Values estimated by a neural network for materials that may not exist:

Task: estimate the ML-DFT-r2SCAN result for orthorhombic ErRh3Si2 (Imma).
Answer: transverse sound speed 3.28 km/s

Task: estimate the ML-DFT-r2SCAN result for orthorhombic Ac2ZrMnGa5Ni10 (Pmc21).
Answer: transverse sound speed 2.28 km/s

Q: What does ML-DFT-r2SCAN give for tetragonal Y2RhAl8 (P4/mmm)?
A: The transverse sound speed is 4.21 km/s.

Task: estimate the ML-DFT-r2SCAN result for rhombohedral Tl2Si2O5 (R32).
Answer: transverse sound speed 1.74 km/s

Q: What does ML-DFT-r2SCAN give for TiZn2 (Pnma)?
A: The transverse sound speed is 3.05 km/s.

Q: What does ML-DFT-r2SCAN give for La2YCu2AgIn3 (Amm2)?
A: The transverse sound speed is 1.96 km/s.

Task: estimate the ML-DFT-r2SCAN result for RbMoO3Cl (P21/m).
Answer: transverse sound speed 1.79 km/s

Task: estimate the ML-DFT-r2SCAN result for tetragonal LuCdAg3S2Br4 (P-4m2).
Answer: transverse sound speed 1.25 km/s

Q: What does ML-DFT-r2SCAN give for orthorhombic Ca11Mg4Si6Pd12 (Amm2)?
A: The transverse sound speed is 2.52 km/s.

Q: What does ML-DFT-r2SCAN give for cubic K2TlBiF6 (Fm-3m)?
A: The transverse sound speed is 1.28 km/s.

Q: What does ML-DFT-r2SCAN give for Ba2YCu3O7 (Pmmm)?
A: The transverse sound speed is 3.19 km/s.

Task: estimate the ML-DFT-r2SCAN result for Co21Pd2B6 (Fm-3m).
Answer: transverse sound speed 3.13 km/s

Task: estimate the ML-r2SCAN+rVV10 result for Sc4Zn3Hg2Te3Se8 (P2).
Answer: transverse sound speed 1.85 km/s

Q: What does ML-DFT-r2SCAN give for tetragonal Y2Si6As2Pd11Au (P-4m2)?
A: The transverse sound speed is 2.23 km/s.

Task: estimate the ML-DFT-r2SCAN result for orthorhombic Sc4Zn2Co9 (Pmc21).
Answer: transverse sound speed 2.72 km/s

Task: estimate the ML-r2SCAN+rVV10 result for LaPrAsTe (R3m).
Answer: transverse sound speed 2.42 km/s

Task: estimate the ML-DFT-r2SCAN result for rhombohedral Sc8GeO4S3 (R-3m).
Answer: transverse sound speed 4.27 km/s

Task: estimate the ML-r2SCAN+U result for rhombohedral Mg2CoWS6 (R3).
Answer: transverse sound speed 2.64 km/s

Q: What does ML-DFT-r2SCAN give for tetragonal Nb14V8SbW6 (P422)?
A: The transverse sound speed is 2.31 km/s.

Q: What does ML-DFT-r2SCAN give for trigonal Li2Mg4S3 (P3)?
A: The transverse sound speed is 3.56 km/s.

Task: estimate the ML-DFT-r2SCAN result for tetragonal Y12TmIrO24 (I4).
Answer: transverse sound speed 3.39 km/s

Task: estimate the ML-r2SCAN+rVV10 result for rhombohedral Sr6N2Te3 (R-3c).
Answer: transverse sound speed 2.43 km/s

Task: estimate the ML-DFT-r2SCAN result for cubic TmTa2CrRh2 (Pm-3m).
Answer: transverse sound speed 2.33 km/s

Q: What does ML-DFT-r2SCAN give for monoclinic MgMo2O7 (C2)?
A: The transverse sound speed is 2.39 km/s.

Task: estimate the ML-DFT-r2SCAN result for Mg2Cu5H (I41/amd).
Answer: transverse sound speed 2.53 km/s

Q: What does ML-r2SCAN+rVV10 give for triclinic Rb3GePS7 (P-1)?
A: The transverse sound speed is 1.76 km/s.

Q: What does ML-DFT-r2SCAN give for Mg4ZrV3N8 (R-3m)?
A: The transverse sound speed is 5.71 km/s.

Q: What does ML-r2SCAN+rVV10 give for orthorhombic RbK2AgBr4 (Cmcm)?
A: The transverse sound speed is 1.35 km/s.

Task: estimate the ML-DFT-r2SCAN result for trigonal HfTa2N3 (P3112).
Answer: transverse sound speed 3.60 km/s

Q: What does ML-DFT-r2SCAN give for tetragonal HfCr4Al5 (P4/mmm)?
A: The transverse sound speed is 3.61 km/s.

Task: estimate the ML-r2SCAN+U result for orthorhombic Sr4Sc2Cu5FeO14 (Cmmm).
Answer: transverse sound speed 3.49 km/s

Task: estimate the ML-DFT-r2SCAN result for orthorhombic La2GaSbO7 (Imma).
Answer: transverse sound speed 3.54 km/s